Estimates for ideal, clean interfaces

P-43m Cu3NbS4(100) on I-42m Cu2HgGeS4(001) by ML-predicted r²SCAN+rVV10 => work of separation 0.98 J/m²
film of ZnSe(110) (F4̄3m) on InP(110) (F4̄3m) by ML-predicted r²SCAN+rVV10 => work of separation 1.36 J/m²
film of CsCl(110) (Pm3̄m) on MgSiAs₂(101) (I4̄2d) by ML-predicted r²SCAN+rVV10 => work of separation 0.55 J/m²
P42/mnm RuO2(110) on F-43m InAs(100) by ML-predicted r²SCAN+rVV10 (remark: this method failed a lab check: work of separation) => work of separation 1.53 J/m²
film of TaAs(103) (I4₁md) on Rb₂P₃(111) (Fmmm) by ML-predicted r²SCAN+rVV10 (remark: this method failed a lab check: work of separation) => work of separation 0.77 J/m²
film of YbSi₂(112̄0) (P6/mmm) on Sr₂NI(101̄4) (R3̄m) by ML-predicted r²SCAN+rVV10 (remark: this method failed a lab check: work of separation) => work of separation 0.79 J/m²
film of LaH₂(111) (Fm3̄m) on Ti₂GaC(0001) (P6₃/mmc) by ML-predicted r²SCAN+rVV10 => work of separation 2.2 J/m²
film of YSi₂(001) (I4₁/amd) on Sr₂Nb₅O₉(001) (P4/mmm) by ML-predicted r²SCAN+rVV10 => work of separation 1.46 J/m²
film of Zn(0001) (P6₃/mmc) on Ir₃Si(110) (I4/mcm) by ML-predicted r²SCAN+rVV10 => work of separation 3.94 J/m²
Ca(001) on top of Mg-ended aluminium diboride-type MgB₂(0001) by ML-predicted r²SCAN+rVV10 (remark: this method has passed no lab check, and failed one on pairs that react) => work of separation 1.24 J/m²
film of Ca(100) (Fm3̄m) on RuO₂(101) (P4₂/mnm) by ML-predicted r²SCAN+rVV10 => work of separation 3.8 J/m²
film of Ta₅Si₃(101) (I4/mcm) on Nb₅Si₃(110) (I4/mcm) by ML-predicted r²SCAN+rVV10 => work of separation 4.42 J/m²
film of MnPt(001) (P4/mmm) on CoAl(110) (Pm3̄m) by ML-predicted r²SCAN+rVV10 => work of separation 4.11 J/m²
film of YN(100) (Fm3̄m) on MgAl₂C₂(0001) (P3̄m1) by ML-predicted r²SCAN+rVV10 => work of separation 1.1 J/m²
Pm-3n Nb3Sn(110) on Fm-3m Pt(110) by ML-predicted r²SCAN+rVV10 => work of separation 6.17 J/m²
film of BaNbO₃(100) (Pm3̄m) on SrNbO₃(010) (Pnma) by ML-predicted r²SCAN+rVV10 => work of separation 2.9 J/m²